All results below come from a machine-learned surrogate that estimates what the named method would give; none is a calculation or measurement. Some random noise has been added.

Note that the estimated hybrid DFT (HSE06) binding energy E_b (neutral pair from neutral constituents, positive means attraction) for Al substituting for In next to Se substituting for O in bixbyite indium(III) oxide (Ia3̄) is 0.5 eV.
Within estimated DFT (r2SCAN), the solute segregation energy (energy with the dopant at its preferred interface site less that with it in the semiconductor) for the Hf5Ge3/Si (110) heterointerface hosting the Pd_i defect (remark: an idealized interface) comes to -2.63 eV.
The entry for the N2V complex in diamond-cubic Ge (Fd-3m) with an extra Ni atom between lattice sites attached records the estimated hybrid DFT (HSE06) sequential binding energy (energy with which the preformed neutral cluster holds one further neutral interstitial) as 2.3 eV.
Going by estimated DFT (r2SCAN), the dopant segregation energy (positive if the dopant prefers the semiconductor interior to every interface site) for the Ti/Ge (001) interface with a substitutional P atom (remark: an idealized interface) should be -2.5 eV.
If estimated DFT (r2SCAN) is used for Pt (111) in contact with MgGa2O4 (001) across an interface containing O at an areal density of 4.3 nm^-2 (remark: not checked against measurements), the resulting relaxed separation energy per unit area is 0.10 J m-2.
What does estimated DFT (r2SCAN) give for the dopant segregation energy of the Ni3Ge/Ge (111) interface with As occupying one Ge site (remark: an idealized interface)? about -0.9 eV.
If you need the dopant segregation energy (best interface site relative to the semiconductor interior, negative if the interface is preferred) for one O atom in an interstitial position located at the Si (110)/Er boundary (remark: an idealized interface), estimated DFT (r2SCAN) gives -3.0 eV.
What does estimated r2SCAN+rVV10 give for the work of adhesion (energy per area to part the interface into relaxed surfaces, leaving the impurity where the energy is lower) of an overlayer of CuAu (101) on WO3 (001) with F at a coverage of 0.44 ML at the buried interface (remark: this method failed a lab check: a work of adhesion's change between two substrates)? 0.7 J m-2.
For a system consisting of a vacant site bordered by one Se in substitutional positions in diamond cubic Si (Fd$\bar{3}$m) after capturing interstitial H, the estimated hybrid DFT (HSE06) sequential binding energy (energy with which the preformed neutral cluster holds one further neutral interstitial) is 2.47 eV.
System: a vacant site bordered by one In and one C in substitutional positions in diamond-cubic Ge (Fd-3m) (remark: all defects neutral); functional: estimated hybrid DFT (HSE06); overall binding energy: 1.48 eV.
